{"compound": "Li2Mn5F12", "space_group": "P2_1/c, #14", "method": "ML-r2SCAN+U", "effective mass (holes) [m_e]": 17.4}
{"compound": "Ga4BiCl15", "space_group": "P2_1/c, #14", "method": "ML-r²SCAN", "effective mass (holes) [m_e]": 16.7}
{"compound": "RuH2Cl6", "space_group": "C2/c, #15", "method": "ML-r2SCAN+rVV10", "effective mass (holes) [m_e]": 6.2}
{"compound": "W2CoIrSb2", "space_group": "Pm, #6", "method": "ML-r²SCAN", "effective mass (holes) [m_e]": 1.00}